Approximate values from a learned model for possibly hypothetical materials.

Y in W at 750 K
functional: ML-DFT-r2SCAN
segregation free energy at grain boundaries (ΔF_seg): -1.9 eV

Li in the Co matrix (T = 750 K)
functional: ML-DFT-r2SCAN
segregation free energy at grain boundaries (ΔF_seg): -0.2 eV

Nb in Al at 750 K
functional: ML-DFT-r2SCAN
segregation free energy at grain boundaries (ΔF_seg): -0.4 eV

Zn in the Au matrix (T = 600 K)
functional: ML-DFT-r2SCAN
segregation free energy at grain boundaries (ΔF_seg): -0.2 eV

Zr in Al at 800 K
functional: ML-DFT-r2SCAN
segregation free energy at grain boundaries (ΔF_seg): -0.4 eV

Ba in the Al matrix (T = 700 K)
functional: ML-DFT-r2SCAN
segregation free energy at grain boundaries (ΔF_seg): -2.2 eV

Tl in the Au matrix (T = 650 K)
functional: ML-DFT-r2SCAN
segregation free energy at grain boundaries (ΔF_seg): -0.4 eV

Te in the Cu matrix (T = 900 K)
functional: ML-DFT-r2SCAN
segregation free energy at grain boundaries (ΔF_seg): -0.9 eV

Sr in the Co matrix (T = 650 K)
functional: ML-DFT-r2SCAN
segregation free energy at grain boundaries (ΔF_seg): -2.0 eV

H in the Co matrix (T = 650 K)
functional: ML-DFT-r2SCAN
segregation free energy at grain boundaries (ΔF_seg): -0.2 eV

Ge in the Cu matrix (T = 550 K)
functional: ML-DFT-r2SCAN
segregation free energy at grain boundaries (ΔF_seg): -0.4 eV

Nb in the Ni matrix (T = 500 K)
functional: ML-DFT-r2SCAN
segregation free energy at grain boundaries (ΔF_seg): -0.6 eV